Approximate values from a learned model for materials that may not exist (not calculations):

ML-DFT-HSE06 run on Ag2HgGeSeS3 (Pmn2_1, orthorhombic) finished: estimated electronic band gap = 1.14 eV
ML-GW (G₀W₀@HSE06) run on Ca2CdZnS4 (I-42m, tetragonal) finished: estimated electronic band gap = 4.10 eV